Machine-learning estimates, not calculations

At the ML-r2SCAN+rVV10 level, hexagonal LaCu2(0001) on body-centered cubic W(110) shows a work of separation (WoS) of 3.94 J m⁻².
At the ML-r2SCAN+rVV10 level, Fm-3m ThGe(100) on Fm-3m BaO(100) (remark: this method failed a lab check: work of separation) shows a work of separation (WoS) of 1.06 J m⁻².
According to ML-r2SCAN+rVV10, trigonal NiTe2(0001) on rhombohedral MoS2(0001) (remark: this method failed a lab check: work of separation) has a work of separation (WoS) of 0.32 J m⁻².
At the ML-r2SCAN+rVV10 level, β-Mn-type Mo3Al2C(110) on cubic SrTiO3(110) (remark: this method failed a lab check: work of separation) shows a work of separation (WoS) of 1.86 J m⁻².
According to ML-r2SCAN+rVV10, Cu3Au(111)/LaGaO3(010) (orthorhombic perovskite structure) (remark: this method failed a lab check: a work of adhesion's change between two substrates) has an interfacial cleavage energy of 1.69 J m⁻².
At the ML-r2SCAN+rVV10 level, Fm-3m CoSi2(111) on I4/mcm Ta2B(101) shows a work of separation (WoS) of 4.19 J m⁻².
At the ML-r2SCAN+rVV10 level, cubic TaN(100) on tetragonal Mo3B2(100) shows a work of separation (WoS) of 4.98 J m⁻².
According to ML-r2SCAN+rVV10, Pnma IrSi(101) on Pm-3m TmIn3(111) has a work of separation (WoS) of 2.33 J m⁻².
According to ML-r2SCAN+rVV10, Re(0001)/B-terminated ScB2(0001) (aluminium diboride structure) (remark: this method has passed no lab check, and failed one on pairs that react) has an interfacial cleavage energy of 6.16 J m⁻².
According to ML-r2SCAN+rVV10, P63/mmc NbSe2(0001) on Immm Nb3B4(001) has a work of separation (WoS) of 2.63 J m⁻².
According to ML-r2SCAN+rVV10, wolframite-type InNbO4(110) on orthorhombic Rh2O3(001) has a work of separation (WoS) of 1.59 J m⁻².
According to ML-r2SCAN+rVV10, hexagonal Zr(10-11) on cubic SrF2(110) (remark: this method failed a lab check: work of separation) has a work of separation (WoS) of 0.93 J m⁻².
According to ML-r2SCAN+rVV10, trigonal NiTe2(0001) on cubic TlBr(110) (remark: this method failed a lab check: work of separation) has a work of separation (WoS) of 0.35 J m⁻².
According to ML-r2SCAN+rVV10, B2 SmRh(100) on cubic Nb3Sn(100) has a work of separation (WoS) of 4.29 J m⁻².
According to ML-r2SCAN+rVV10, cubic CdSe(110) on rhombohedral NdAlO3(10-14) has a work of separation (WoS) of 0.68 J m⁻².
According to ML-r2SCAN+rVV10, tetragonal MoSi2(110) on trigonal Sc2C(01-11) has a work of separation (WoS) of 2.81 J m⁻².